Note: every value here is a machine-learned estimate of the named method's result; none was calculated or measured. Some random noise has been added.

Density functional theory with surrogate r²SCAN puts the segregation energy for one chromium atom in an interstitial position at the SiGe (100) face beneath a layer of a-HfO1.22N0.52 (remark: an idealized interface; a learned potential made the glass) at -0.57 eV.
Based on surrogate HSE06, the binding energy (positive if they attract) (between neutral defects) for the vacancy–boron complex (Va_{O}–B_{Be}) in bromellite (BeO) is estimated at -0.65 eV.
The surrogate HSE06 data give the pair binding energy for neutral pair from neutral constituents (energy cost of separating the pair) for an antimony–chromium defect pair (Sb_O–Cr_i) in tetragonal GeO2 as 1.36 eV.
The surrogate HSE06 value of the E_bind (isolated defects minus complex) for neutral pair from neutral constituents for the complex formed by H incorporated on the As sublattice and a Na interstitial in zinc-blende boron arsenide is about 3.6 eV.
[surrogate r²SCAN] The relaxed work of separation for Rh (111) in contact with O-terminated PtCoO2 (0001) across an interface containing chlorine at 4.2 atoms per nm² (remark: not checked against measurements) is 0.0 J m-2.
Property: association energy (positive = bound) for neutral defects; system: the (Hf_Si + Liᵢ) complex in zinc blende SiGe (chemically ordered alloy); surrogate HSE06 value: 0.6 eV.
Within the surrogate r²SCAN approximation, the best-site segregation energy (interface minus semiconductor interior) for tin at a site normally held by Si located at the Si (110)/TaC boundary (remark: an idealized interface) takes the value -0.3 eV.
The predicted segregation energy (minimum dopant energy over interface sites minus its energy within the semiconductor) for a single chlorine interstitial at an interface site in the Sc2Pt/Si (111) stack (remark: an idealized interface), using surrogate r²SCAN, is -4.09 eV.
Surrogate r²SCAN predicts the bulk-to-interface segregation energy for an extra cobalt atom between lattice sites at an interface site in the Pb (fcc)/Si (100) stack (remark: an idealized interface) to be -1.5 eV.
The surrogate r²SCAN prediction for the best-site segregation energy (interface minus semiconductor interior) of selenium on the Si sublattice at the junction of TiOs and Si (111) (remark: an idealized interface) is -2.25 eV.
With the surrogate r²SCAN functional, the segregation energy per dopant atom for the Se_Si substitutional defect located at the SiGe (110)/Tm boundary (remark: an idealized interface) works out to -3.09 eV.
What does surrogate r²SCAN give for the segregation energy (best interface site versus semiconductor bulk, negative values favour pile-up) of the lithium interstitial placed at the TiAl-on-Si (111) interface (remark: an idealized interface)? about -0.6 eV.
Our surrogate HSE06 estimate of the binding energy of the complex for neutral pair from neutral constituents (positive if bound) for a pair made of a Ti vacancy and Na substituting for Ti in rutile TiO2 (P42/mnm) is about 0.8 eV.
We consider a complex of the Li interstitial and Mg-site Sr in B1 MgO, for which the surrogate HSE06 complex binding energy (positive means attraction) for neutral defects is 1.1 eV.
This section concerns Al-terminated Ti2AlN (0001) coated with In (101), with a sheet density of 7.3e14 nitrogen atoms per cm² at the boundary (remark: not checked against measurements), whose impurity-modified work of separation in surrogate r²SCAN is 0.6 J m-2.
